These calculated values have been blurred a little, so none is exact

polar orthorhombic HfO2, Si in place of one Hf atom paired with Y on the Hf site; approximate HSE06 (remark: the host may rearrange around Si_Hf–Y_Hf(+1)); transition level above valence band (+1/0) 0.47 eV
α-Al2O3 (R-3c), germanium on the aluminum site next to a Zr_Al substitution; approximate HSE06 (remark: some electrons of Ge_Al–Zr_Al(-4) may be the host's own; Ge_Al–Zr_Al(-4) may not be converged; the host may rearrange around Ge_Al–Zr_Al(-4); some electrons of Ge_Al(-3) may be the host's own); binding energy (positive if they attract) (Ge_Al(-3) + Zr_Al(-1) → Ge_Al–Zr_Al(-4)) 1.32 eV